{"compound": "GaAs0.375Sb0.625/AlSb, (110) orientation, at the in-plane lattice constant of Al0.4375Ga0.5625As0.5625Sb0.4375", "method": "ML-HSE06 with spin–orbit coupling", "remark": "this method failed a lab check", "band offset CBM(second layer) − CBM(first layer) [eV]": 0.05}
{"compound": "Al0.625Ga0.375As0.1875Sb0.8125/In0.625Ga0.375As0.625Sb0.375, (001) orientation, at the in-plane lattice constant of InP0.625Sb0.375", "method": "ML-HSE06 with spin–orbit coupling", "remark": "this method failed a lab check", "band offset CBM(second layer) − CBM(first layer) [eV]": -1.07}
{"compound": "GaAs0.875Sb0.125/GaP0.6875Sb0.3125 on AlAs0.3125P0.6875(001)", "method": "ML-HSE06 with spin–orbit coupling", "remark": "this method failed a lab check", "band offset CBM(second layer) − CBM(first layer) [eV]": 0.12}
{"compound": "In0.3125Ga0.6875N/In0.0625Al0.9375N on AlN(0001)", "method": "ML-HSE06 with spin–orbit coupling", "remark": "this method failed a lab check", "band offset CBM(second layer) − CBM(first layer) [eV]": 1.72}
{"compound": "In0.3125Ga0.6875P/GaAs0.5P0.5, (001) orientation, at the in-plane lattice constant of GaAs", "method": "ML-HSE06 with spin–orbit coupling", "remark": "this method failed a lab check", "band offset CBM(second layer) − CBM(first layer) [eV]": 0.01}
{"compound": "Al0.8125Ga0.1875As0.25P0.75/AlAs, (001) orientation, at the in-plane lattice constant of GaAs", "method": "ML-HSE06 with spin–orbit coupling", "remark": "this method failed a lab check", "band offset CBM(second layer) − CBM(first layer) [eV]": 0.25}
{"compound": "GaP0.75Sb0.25/Ge on Ge(110)", "method": "ML-HSE06 with spin–orbit coupling", "remark": "this method failed a lab check", "band offset CBM(second layer) − CBM(first layer) [eV]": -0.30}
{"compound": "Ge/Si0.125Ge0.875, (001) orientation, at the in-plane lattice constant of GaAs", "method": "ML-HSE06 with spin–orbit coupling", "remark": "this method failed a lab check", "band offset CBM(second layer) − CBM(first layer) [eV]": 0.02}
{"compound": "In0.25Ga0.75N/Cd0.0625Zn0.9375O on Cd0.25Zn0.75O(0001)", "method": "ML-HSE06 with spin–orbit coupling", "remark": "this method failed a lab check", "band offset CBM(second layer) − CBM(first layer) [eV]": 0.12}
{"compound": "Hg0.375Zn0.625S0.625Se0.375/In0.3125Al0.6875As0.25Sb0.75, (001) orientation, at the in-plane lattice constant of Si0.59375Ge0.40625", "method": "ML-HSE06 with spin–orbit coupling", "remark": "this method failed a lab check", "band offset CBM(second layer) − CBM(first layer) [eV]": 0.58}
{"compound": "In0.375Ga0.625As0.3125P0.6875/GaAs0.3125P0.6875, (001) orientation, at the in-plane lattice constant of GaAs", "method": "ML-HSE06 with spin–orbit coupling", "remark": "this method failed a lab check", "band offset CBM(second layer) − CBM(first layer) [eV]": 0.12}
{"compound": "GaN/Mg0.125Cd0.25Zn0.625O on Al0.375Ga0.625N(0001)", "method": "ML-HSE06 with spin–orbit coupling", "remark": "this method failed a lab check", "band offset CBM(second layer) − CBM(first layer) [eV]": -0.80}
{"compound": "In0.1875Al0.6875Ga0.125As/AlAs0.0625Sb0.9375, (001) orientation, at the in-plane lattice constant of InP", "method": "ML-HSE06 with spin–orbit coupling", "remark": "this method failed a lab check", "band offset CBM(second layer) − CBM(first layer) [eV]": 0.13}
{"compound": "In0.25Ga0.75P/Si0.34375Ge0.65625, (110) orientation, at the in-plane lattice constant of Ge", "method": "ML-HSE06 with spin–orbit coupling", "remark": "this method failed a lab check", "band offset CBM(second layer) − CBM(first layer) [eV]": -0.29}
{"compound": "GaP0.3125Sb0.6875/Hg0.1875Mg0.8125S0.4375Te0.5625, (001) orientation, at the in-plane lattice constant of InP", "method": "ML-HSE06 with spin–orbit coupling", "remark": "this method failed a lab check", "band offset CBM(second layer) − CBM(first layer) [eV]": -0.01}
{"compound": "CdSe/Zn0.375Cd0.625Te on ZnTe(001)", "method": "ML-HSE06 with spin–orbit coupling", "remark": "this method failed a lab check", "band offset CBM(second layer) − CBM(first layer) [eV]": 0.95}